# Surrogate-model predictions for possibly hypothetical materials

With ML-HSE06+SOC, we obtain for In0.0625Al0.9375Sb/GaP0.1875Sb0.8125 on GaAs(001) (remark: this method failed a lab check) an electron barrier from the first layer into the second of 0.3 eV.
Calculations on Sc₃V₂FeGe₂O₁₂ in P2₁/c, #14 with ML-r2SCAN+U yield a mean electron mass of 12 electron masses.
With ML-HSE06, we obtain for substitutional fluorine on the sulfur site in P₂TeS₆ in R3, #146 (remark: further charges may be stable) a transition level above valence band (+1/0) of 1.1 eV.
Calculations on amorphous Zn73Se13Hf11Sn3 oxide with ML-r2SCAN+rVV10 (remark: a learned potential made the glass) yield a Young's modulus of 93 GPa.
With ML-r2SCAN+rVV10, we obtain for N₈H₆ClFO₃ in P2₁, #4 an energy of formation of -0.2 eV per atom.
Calculations on K₂Cu(CO₃)₂ in Fdd2, #43 with ML-r2SCAN and HSE06 yield a static permittivity of 5.4.
With ML-r2SCAN, we obtain for Ba in Mo at 800 K a free energy of segregation to grain boundaries of -2.5 eV.
Calculations on CaH4As2O8 in Fdd2 with ML-r2SCAN yield a predicted band gap of 4.8 eV.
With ML-r2SCAN with HSE06 band edges, we obtain for substitutional nitrogen on the oxygen site in CaTe₂O₅ in P2₁/c, #14 (remark: further charges may be stable) a transition level above valence band (0/-1) of 1.7 eV.
Calculations on the (1 0 0) Zn₄SeS₃ surface in P4̄3m, #215 with ML-r2SCAN+rVV10 yield an ionization potential of 5.9 eV.
Calculations on Al₃Ga₃MoWSe₂S₁₁ in P1̄, #2 with ML-r2SCAN+rVV10 (remark: without LO-TO splitting) yield a top optical phonon of 469 cm⁻¹.
With ML-r2SCAN+rVV10, we obtain for amorphous Sr₀.₅₂Hf₀.₃₅In₀.₁₃O₀.₉₂₇N₀.₃₂₆ (remark: a learned potential made the glass) a formation energy of -2.7 eV/atom.